Estimated by a model fitted to DFT

ML-estimated HSE06 run on monoclinic ZrO2, Fe_Zr-Li_i complex (remark: shallow levels aren't counted) finished: ε(+3/+2) − E_V = 0.12 eV
surrogate HSE06 run on 2H-WS2 (P63/mmc), Sb on W's site next to interstitial F (remark: shallow levels aren't counted) finished: position of the -1/-2 level above the VBM = 0.28 eV
ML-predicted HSE06 run on m-HfO2, N_O-Se_O complex (remark: shallow levels aren't counted) finished: transition level for +7/+5 relative to the VBM = 0.66 eV
estimated HSE06 run on alpha-Al2O3, complex of Mn substituting for Al and a single O vacancy at nearest-neighbour separation (remark: shallow levels aren't counted) finished: thermodynamic charge transition level (+2/+1) from the valence band = 2.33 eV